Output of a DFT surrogate (not calculations):

We ran ML-HSE06 on HgAl2Zn2O6 (mercury aluminum zinc oxide) (P-31m) (remark: without LO-TO splitting) and found that its maximum zone-center phonon frequency (no LO-TO splitting) is 764 cm-1.
We ran ML-r2SCAN+rVV10 on TlIn15Ag2S24 (Cm) (remark: without LO-TO splitting) and found that its maximum zone-center phonon frequency (no LO-TO splitting) is 360 cm-1.
We ran ML-r²SCAN on Na8SrCa3V8O28 (C2/c) (remark: without LO-TO splitting) and found that its maximum zone-center phonon frequency (no LO-TO splitting) is 956 cm-1.
We ran ML-r²SCAN on Ag2PdF6 (silver palladium fluoride) (P4_2/mnm) (remark: without LO-TO splitting) and found that its maximum zone-center phonon frequency (no LO-TO splitting) is 545 cm-1.
When TaY3O7 (tantalum yttrium oxide) (P-1) is calculated with ML-HSE06 (remark: without LO-TO splitting), the maximum zone-center phonon frequency (no LO-TO splitting) is 857 cm-1.
When ZnInAsSe (Pmn2_1) is calculated with ML-r²SCAN (remark: without LO-TO splitting), the maximum zone-center phonon frequency (no LO-TO splitting) is 231 cm-1.
When MgRuSe4 (P21/c) is calculated with ML-r²SCAN (remark: without LO-TO splitting), the maximum zone-center phonon frequency (no LO-TO splitting) is 289 cm-1.
When KBa2Ta2VO9 (P-3m1) is calculated with ML-r²SCAN (remark: without LO-TO splitting), the maximum zone-center phonon frequency (no LO-TO splitting) is 826 cm-1.
We ran ML-r²SCAN on FrTiF5 (P21/c) (remark: without LO-TO splitting) and found that its maximum zone-center phonon frequency (no LO-TO splitting) is 685 cm-1.
When LaCuBeSi2S7 (P3_1) is calculated with ML-r²SCAN (remark: without LO-TO splitting), the maximum zone-center phonon frequency (no LO-TO splitting) is 623 cm-1.
We ran ML-r²SCAN on Ga10Cu9Ir3 intermetallic (P-6m2) (remark: without LO-TO splitting) and found that its maximum zone-center phonon frequency (no LO-TO splitting) is 268 cm-1.
When CaSn5Te5O (Fdd2) is calculated with ML-r2SCAN+rVV10 (remark: without LO-TO splitting), the maximum zone-center phonon frequency (no LO-TO splitting) is 365 cm-1.